Learned estimates of DFT results for real and hypothetical materials (not first-principles results).

According to ML-DFT-HSE06, F on O's site in Ga4SiO8 (C2/m) (remark: further charges may be stable) has an ε(-/0) − E_v of 4.25 eV.

At the ML-DFT-HSE06 level, calcium on the sodium site (Ca_Na) in Na2S4O6·2H2O (C2, no. 5) (remark: further charges may be stable) shows an ε(-/0) − E_v of 4.05 eV.

At the ML-DD-RSH-CAM level, hydrogen in an interstitial position (H_i) in zinc molybdenum oxide (ZnMo2O7) (P21, no. 4) (remark: further charges may be stable) shows an ε(-/0) − E_v of 6.28 eV.

According to ML-DD-RSH-CAM, oxygen on the silicon site (O_Si) in Al4SiO4 (Cmc21, no. 36) (remark: further charges may be stable) has an ε(-/0) − E_v of 3.28 eV.

At the ML-DD-RSH-CAM level, O on F's site in BiOF (P4/nmm) (remark: further charges may be stable) shows an ε(-/0) − E_v of 1.53 eV.

At the ML-r2SCAN+rVV10 with HSE06 band edges level, chromium on the magnesium site (Cr_Mg) in magnesium cadmium zinc selenide (MgCdZn2Se4) (I-42m, no. 121) (remark: further charges may be stable) shows an ε(-/0) − E_v of 2.30 eV.

According to ML-DD-RSH-CAM, nitrogen on the oxygen site (N_O) in yttrium sesquioxide (Y2O3) (Pnma, no. 62) (remark: further charges may be stable) has an ε(-/0) − E_v of 3.12 eV.

According to ML-r2SCAN with HSE06 band edges, carbon on the sulfur site (C_S) in velikite (Cu2HgSnS4) (remark: further charges may be stable) has an ε(-/0) − E_v of 0.36 eV.

According to ML-DD-RSH-CAM, Ti vacancy in Mn3TiTe4 (P-6) (remark: further charges may be stable) has an ε(-/0) − E_v of 0.29 eV.

At the ML-DFT-HSE06 level, iodine on the sulfur site (I_S) in Na3VO3S (P21/m, no. 11) (remark: further charges may be stable) shows an ε(-/0) − E_v of 3.95 eV.

According to ML-r2SCAN with HSE06 band edges, phosphorus on the oxygen site (P_O) in TiGeO4 (Cmmm, no. 65) (remark: further charges may be stable) has an ε(-/0) − E_v of 2.31 eV.

According to ML-r2SCAN+rVV10 with HSE06 band edges, nitrogen on the sulfur site (N_S) in MgPSe2S (C2/m, no. 12) (remark: further charges may be stable) has an ε(-/0) − E_v of 0.66 eV.

At the ML-DFT-HSE06 level, aluminum on the tin site (Al_Sn) in BiSnSbO6 (P-31c, no. 163) (remark: further charges may be stable) shows an ε(-/0) − E_v of 0.05 eV.

According to ML-r2SCAN+rVV10 with HSE06 band edges, antimony on the tungsten site (Sb_W) in tungsten(IV) telluride (WTe2) (P63/mmc, no. 194) (remark: further charges may be stable) has an ε(-/0) − E_v of 0.71 eV.

According to ML-r2SCAN+rVV10 with HSE06 band edges, selenium on the bromine site (Se_Br) in NbSBr3 (P2/c, no. 13) (remark: further charges may be stable) has an ε(-/0) − E_v of 1.12 eV.

At the ML-r2SCAN with HSE06 band edges level, nickel on the zinc site (Ni_Zn) in BeZnGe2As4 (I-4, no. 82) (remark: further charges may be stable) shows an ε(-/0) − E_v of 0.66 eV.